crystal	functional	remark	result
SrSi6N8(100) (Imm2)/RbLaSe2(10-11) (R-3m) stack	ML-r²SCAN+rVV10 with HSE06 band edges	-	ΔEv (SrSi6N8 relative to RbLaSe2) -0.75 eV
TaBO4(100) (I41/amd)/CaCN2(01-12) (R-3m) stack	ML-r²SCAN+rVV10 with HSE06 band edges	-	ΔEv (TaBO4 relative to CaCN2) -1.91 eV
CuInSe2(110) (I-42d)/RbI(110) (Fm-3m) stack	ML-r²SCAN+rVV10 with HSE06 band edges	-	ΔEv (CuInSe2 relative to RbI) 1.72 eV
RbH(100) (Fm-3m)/LaFeO3(100) (Pnma) stack	ML-r²SCAN+rVV10 with HSE06 band edges	-	ΔEv (RbH relative to LaFeO3) 0.50 eV
BiOI(001) (P4/nmm)/Ge(111) (Fd-3m) stack	ML-r²SCAN+rVV10 with HSE06 band edges	-	ΔEv (BiOI relative to Ge) -2.32 eV
ZnSe(110) (F-43m)/NaNO3(10-11) (R-3c) stack	ML-r²SCAN+rVV10 with HSE06 band edges	-	ΔEv (ZnSe relative to NaNO3) 2.57 eV
Bi2Te2S(0001) (R-3m)/MoO3(100) (Pnma) stack	ML-r²SCAN+rVV10 with HSE06 band edges	-	ΔEv (Bi2Te2S relative to MoO3) 2.99 eV
La2O2Te(103) (I4/mmm)/Bi2Sn2O7(110) (Fd-3m) stack	ML-r²SCAN+rVV10 with HSE06 band edges	-	ΔEv (La2O2Te relative to Bi2Sn2O7) 2.35 eV
Cu2MgSiSe4(110) (Pmn21)/La2O3(0001) (P-3m1) stack	ML-r²SCAN+rVV10 with HSE06 band edges	-	ΔEv (Cu2MgSiSe4 relative to La2O3) 1.68 eV
FeAs2(001) (Pnnm)/GdVO4(110) (I41/amd) stack, coincidence cell 2	ML-r²SCAN+rVV10 with HSE06 band edges	4f levels left out	ΔEv (FeAs2 relative to GdVO4) 3.24 eV
NaCl(100) (Fm-3m)/WSe2(0001) (P63/mmc) stack, coincidence cell 2	ML-r²SCAN+rVV10 with HSE06 band edges	-	ΔEv (NaCl relative to WSe2) -2.52 eV
BaAgP(0001) (P63/mmc)/Ba3W2O9(11-23) (R-3c) stack	ML-r²SCAN+rVV10 with HSE06 band edges	-	ΔEv (BaAgP relative to Ba3W2O9) 4.69 eV
CaPtO3(110) (Cmcm)/SiO2(110) (I-42d) stack	ML-r²SCAN+rVV10 with HSE06 band edges	-	ΔEv (CaPtO3 relative to SiO2) 2.45 eV
NaTlO2(10-14) (R-3m)/AlSb(100) (F-43m) stack	ML-r²SCAN+rVV10 with HSE06 band edges	-	ΔEv (NaTlO2 relative to AlSb) -2.10 eV
Cu3TaS4(100) (P-43m)/SiO2(10-10) (P3221) stack	ML-r²SCAN+rVV10 with HSE06 band edges	-	ΔEv (Cu3TaS4 relative to SiO2) 3.27 eV
V2O5(001) (P21/m)/HfSe2(0001) (P-3m1) stack	ML-r²SCAN+rVV10 with HSE06 band edges	-	ΔEv (V2O5 relative to HfSe2) -2.65 eV